{"compound": "Y12Sc4Cr5Ni6Rh2", "space_group": "P1, No. 1", "method": "ML-r²SCAN", "permittivity at 633 nm (ε1)": 0}
{"compound": "Mg3Ag2Si2", "space_group": "Cmmm", "method": "ML-r2SCAN+rVV10", "states at Fermi level [per eV per atom]": 0.28}